Surrogate-model predictions

surrogate r2SCAN+rVV10 run on ZrTe3(001)/CaAg(001) junction finished: work of interfacial separation = 1.32 J m⁻²
surrogate r2SCAN+rVV10 run on δ-NbN(100)/LaGa2(0001) junction finished: work of interfacial separation = 1.8 J m⁻²